| Formula | Symmetry | Case | Functional | Remark | Result |
|---|---|---|---|---|---|
| amorphous In49Ga43Sn8 oxide | - | - | ML-r2SCAN+rVV10 | a learned potential made the glass | formation energy relative to the pure elements -1.87 eV atom⁻¹ |
| silver copper gallium oxide (AgCuGa<sub>2</sub>O<sub>4</sub>) | P-6m2 | (11-20) face, from the bulk band edges | ML-r²SCAN | - | valence band maximum below the vacuum level 4.68 eV |